Estimates for ideal, clean interfaces

HfSi(001) grown on Sr3SnO(100) by estimated r2SCAN+rVV10 -> interface separation energy 1.43 J/m2
Os(0001)/Sr-terminated SrZrO3(010) by estimated r2SCAN+rVV10 (remark: this method failed a lab check: a work of adhesion's change between two substrates) -> work of interfacial separation per unit area 0.99 J/m2
Tl(0001) on MgF2(110) (rutile structure) by estimated r2SCAN+rVV10 (remark: this method failed a lab check: a work of adhesion's change between two substrates) -> work of interfacial separation per unit area 0.36 J/m2
tetragonal YSi2(103) grown on Zn(0001) by estimated r2SCAN+rVV10 -> interface separation energy 1.23 J/m2
LaRh(001) grown on Ta(100) by estimated r2SCAN+rVV10 -> interface separation energy 3.45 J/m2
Fm-3m NdTe(100) on F-43m AlSb(100) by estimated r2SCAN+rVV10 (remark: this method failed a lab check: work of separation) -> interface separation energy 1.3 J/m2
TaO2(100) grown on SrPd5(10-10) by estimated r2SCAN+rVV10 -> interface separation energy 1.18 J/m2
P4/mmm BaNb7O9(001) on F-43m InAs(110) by estimated r2SCAN+rVV10 (remark: this method failed a lab check: work of separation) -> interface separation energy 0.71 J/m2
Ba2Nb5O9(001) grown on SnF3(100) by estimated r2SCAN+rVV10 (remark: this method failed a lab check: work of separation) -> interface separation energy 2.4 J/m2
ZrSi2(010) grown on HfC(100) by estimated r2SCAN+rVV10 -> interface separation energy 2.49 J/m2
Fm-3m Na2Te(110) on F-43m ZnSe(110) by estimated r2SCAN+rVV10 -> interface separation energy 0.45 J/m2
SrPd5(11-21) grown on ZrB12(111) by estimated r2SCAN+rVV10 -> interface separation energy 3.73 J/m2
CuZn(110) on SiO2(100) (rutile structure) by estimated r2SCAN+rVV10 (remark: this method failed a lab check: a work of adhesion's change between two substrates) -> work of interfacial separation per unit area 0.28 J/m2
ZrS(001) grown on Co2MnSn(111) by estimated r2SCAN+rVV10 -> interface separation energy 2.19 J/m2
Pm-3m TiIr3(100) on Fd-3m LuIr2(100) by estimated r2SCAN+rVV10 -> interface separation energy 5.19 J/m2
Cu(001)/α-silicon nitride-type Si3N4(0001) by estimated r2SCAN+rVV10 (remark: this method failed its lab check) -> work of interfacial separation per unit area 1.93 J/m2
Co2FeAl(111) grown on BaSi2O5(100) by estimated r2SCAN+rVV10 (remark: this method failed a lab check: work of separation) -> interface separation energy 0.25 J/m2
Hf2Te(100) grown on cubic ZrO2(110) by estimated r2SCAN+rVV10 (remark: this method failed a lab check: work of separation) -> interface separation energy 1.55 J/m2
Im-3m Li(111) on P-3m1 CaCd2P2(10-11) by estimated r2SCAN+rVV10 (remark: this method failed a lab check: work of separation) -> interface separation energy 1.29 J/m2
Fm-3m ZrC(100) on Fd-3m C(100) by estimated r2SCAN+rVV10 (remark: this method failed a lab check: work of separation) -> interface separation energy 4.55 J/m2
Ta2C(10-10) grown on Ni3Se2(10-11) by estimated r2SCAN+rVV10 -> interface separation energy 3.46 J/m2
trigonal La2O3(0001) grown on BaO(100) by estimated r2SCAN+rVV10 -> interface separation energy 0.53 J/m2
Ti2AlC(0001) grown on t-ZrO2(101) by estimated r2SCAN+rVV10 (remark: this method failed a lab check: work of separation) -> interface separation energy 2.52 J/m2
TiAl3(001) grown on NaHF2(01-12) by estimated r2SCAN+rVV10 (remark: this method failed a lab check: work of separation) -> interface separation energy 0.74 J/m2
Pm-3m ScRh3(110) on Pm-3m NiAl(110) by estimated r2SCAN+rVV10 -> interface separation energy 4.22 J/m2
ZrTe(11-20) grown on Ir(111) by estimated r2SCAN+rVV10 -> interface separation energy 3.07 J/m2
Na(100) grown on PbS(111) by estimated r2SCAN+rVV10 (remark: this method failed a lab check: work of separation) -> interface separation energy 0.9 J/m2
ThNi2(10-10) grown on ScPt3(110) by estimated r2SCAN+rVV10 -> interface separation energy 4.88 J/m2
Pm-3n Mo3Ge(110) on Ia-3 Lu2O3(110) by estimated r2SCAN+rVV10 (remark: this method failed a lab check: work of separation) -> interface separation energy 2.26 J/m2
Ti2N(210) grown on Ti3SiC2(0001) by estimated r2SCAN+rVV10 -> interface separation energy 4.49 J/m2
Ru7B3(10-10) grown on WSi2(001) by estimated r2SCAN+rVV10 -> interface separation energy 4.64 J/m2
Y(0001) on Mo2C(101) (ζ-Fe2N structure) by estimated r2SCAN+rVV10 (remark: this method has passed no lab check, and failed one on pairs that react) -> work of interfacial separation per unit area 3.68 J/m2